Estimated by a model fitted to DFT

With surrogate r2SCAN, we obtain for vacancy-mediated Mn diffusion on the Si sublattice in C1 Si1 in #216 (3C, q=0) a migration barrier of 4.62 eV.